- Rh2Nb2Ti3 (space group I4/mmm): ML-r2SCAN stiffness coefficient c13 138 GPa
- Nb3W2B6 (space group Cmmm): ML-r2SCAN stiffness coefficient c13 197 GPa
- W4Pd3Mo2ScY2 (space group Cmmm): ML-r2SCAN stiffness coefficient c13 125 GPa
- Zr8Se3 (space group C2/m): ML-r2SCAN stiffness coefficient c13 78 GPa
- Sr2InSi3As2Ru3 (space group Pm): ML-r2SCAN stiffness coefficient c13 62 GPa
- Ga4ZnHf (space group Cmmm): ML-r2SCAN stiffness coefficient c13 67 GPa
- Zn3Fe4Ti (space group I4/mmm): ML-r2SCAN stiffness coefficient c13 115 GPa
- Co2MnMgO6 (space group R3): ML-r2SCAN+U stiffness coefficient c13 127 GPa
- CPtZn (space group Cmcm): ML-r2SCAN stiffness coefficient c13 113 GPa
- Ca5S2 (space group C2/c): ML-r2SCAN stiffness coefficient c13 22 GPa
- Y18MnInCo7Si28Os21 (space group P42/mcm): ML-r2SCAN stiffness coefficient c13 104 GPa
- Ca2ZrPd7P3 (space group I-4m2): ML-r2SCAN stiffness coefficient c13 106 GPa
- Sr4Y2TaNbO12 (space group C2/m): ML-r2SCAN stiffness coefficient c13 101 GPa
- BiSnSb2 (space group R-3m): ML-r2SCAN+rVV10 stiffness coefficient c13 46 GPa
- Rh15PtMg12La5 (space group R-3): ML-r2SCAN stiffness coefficient c13 75 GPa
- BiSnY2 (space group Cmcm): ML-r2SCAN stiffness coefficient c13 45 GPa